Estimates, from a fitted model

compound | ML-estimated highest zone-center phonon frequency [cm-1]
MgMnGd2O6: 679
Cs3Sr3HgBr11: 195
Sr2GeO4 (Fd-3m): 711
Cu0.76Ag0.24InTe2: 182
BaRbH3: 847
Sr3CaTa2O9 (P-3m1): 857
CrAgSe1.96S0.04 (R3m): 288
ErCeO3: 541
Mg3Sb5B1.8Pd0.2: 568
CaGeN2: 807
Ce2.5La0.5InC0.934N0.025: 343
NbPO4: 1132
Mn3Pd3Si6Bi4O24: 991
SbMnO3: 651
TiZn0.13Pb0.87O3: 782
Be0.98Fe0.02O: 959